{"formula": "Sr4Sc5C18", "sg": "C2/m, No. 12", "xc": "ML-r2SCAN meta-GGA", "E_coh [eV per atom]": 6.40}
{"formula": "Fe7Rh9", "sg": "R-3", "xc": "ML-r2SCAN meta-GGA", "magnetic polarization J [T]": 1.774}
{"formula": "Ca2NiRhF6", "sg": "P21/c, No. 14", "xc": "ML-r2SCAN with spin–orbit coupling", "valence-band spin splitting Δv [meV]": 0.00}
{"formula": "Mg4Pd6RuPt", "sg": "P321", "xc": "ML-r2SCAN meta-GGA", "cohesive energy per atom with spin-orbit coupling (SOC) [eV per atom]": 4.03}
{"formula": "Pr2PdP", "sg": "P21/m, No. 11", "xc": "ML-r2SCAN meta-GGA", "average volume per atom [Å³ per atom]": 24.9}
{"formula": "ThZr2", "sg": "P6/mmm, No. 191", "xc": "ML-r2SCAN meta-GGA", "modulus of elasticity [GPa]": 104}
{"formula": "CaAg2SiSe4", "sg": "I222", "xc": "ML-r2SCAN+rVV10 and r2SCAN", "integrated IR intensity (strongest peak) [km/mol]": 484}
{"formula": "SiC(110) [F-43m]/cubic CuI(110) junction", "xc": "ML-r2SCAN+rVV10 with HSE06 band edges", "CBM of SiC relative to CuI [eV]": -1.11}